Within ML-r2SCAN+U, CsHf2O3N (Imm2) (at 300 K) is found to have a lattice contribution to thermal conductivity in the isotopically pure limit of 4 W m-1 K-1.

Within ML-GGA-PBEsol, the (0001) surface of YTaB4 (P6/mmm) is found to have a work function Φ of 3.3 eV.

The (12-31) surface of TaAl2Ga3Si3Ir3 (P-6) was studied in ML-RPBE, where its E_ads(H) from RPBE equals -0.5 eV.

Within ML-r2SCAN+rVV10, AgBiSb2Se6 in bilayer form (remark: this method failed a lab check) is found to have a work of separation W_sep of 0.34 J/m2.

Within ML-r2SCAN+U, S2La2O7 (P1) is found to have a valence-band hole effective mass of 5 m_e.

Within ML-r2SCAN+rVV10, MnH3C7O3 (P-1) is found to have a heat of formation of -0.4 eV per atom.

Within ML-r²SCAN, TaZr2Ge2 (P4/mbm) is found to have a bulk resistivity at room temperature of 22 μΩ·cm.

Si0.54Y0.35Mg0.11O1.493N0.148 glass was studied in ML-r²SCAN (remark: a learned potential made the glass), where its predicted band gap (tail states included) equals 4.0 eV.

Within ML-r²SCAN, IrGa5Zn5Ca2Sr (P-4m2) is found to have a heat of formation of -0.4 eV per atom.

copper indium oxide(01-18) (R-3m) (from the bulk band edges) was studied in ML-r²SCAN, where its ionization potential equals 4.8 eV.

Fe(110) on MgTiO3(0001) (ilmenite structure) was studied in ML-r2SCAN+rVV10 with HSE06 band edges, where its n-type Schottky barrier height equals 1.0 eV.

Within ML-r2SCAN+rVV10, Hf0.6Zr0.18Y0.14Si0.08O1.068N0.575 glass (remark: a learned potential made the glass) is found to have a ΔE_form of -2.9 eV per atom.

Within ML-r²SCAN, PbSnHf (P63/mmc) is found to have a plasma energy ħω_p (r2SCAN) of 5.2 eV.

La on Hg's site in AgHg2GaS4 (I-42m) was studied in ML-HSE (remark: further charges may be stable), where its (0/+) defect level above the top of the valence band equals 1.2 eV.

Within ML-r2SCAN+rVV10, Be2CdTe3 (Cc) is found to have a κL (avg., isotopically pure, 300 K, r2SCAN-BTE) of 8 W m-1 K-1.

an Au(111) coating on Li3PO4(010) was studied in ML-r2SCAN+rVV10 with HSE06 band edges, where its n-type Schottky barrier height equals 5.2 eV.

Zn4BeCa3S8 (Pna21) was studied in ML-r2SCAN+rVV10, where its valence-band hole effective mass equals 1.8 m_e.

Within ML-r²SCAN, InKTe2 (I4/mcm) is found to have an optical dielectric constant calculated with r2SCAN of 6.7.

Within ML-r2SCAN+rVV10, a neutral S-site vacancy in Sc5TlS8 (C2/m) (in the sulfur-rich limit) is found to have a ΔEf of 4.0 eV.

Within ML-r2SCAN+rVV10, Na(110) on IrO2(110) (rutile structure) (remark: this method failed a lab check) is found to have a W_sep of 2.5 J/m2.

PbSiC2 (P1) was studied in ML-evGW0, where its predicted energy band gap equals 1.6 eV.

Ni3In2ZnSc4Y (P6mm) was studied in ML-r²SCAN, where its bulk modulus equals 90 GPa.

Within ML-r2SCAN with hybrid band edges, the Si/Nb2O5 interface (remark: a learned potential made the glass; this method failed a lab check) is found to have a conduction band offset (Nb2O5 relative to Si) of 0.2 eV.

Within ML-r²SCAN, Al3BaLiN4 (P-1) (temperature: 300 K) is found to have a lattice contribution to thermal conductivity in the isotopically pure limit of 8 W m-1 K-1.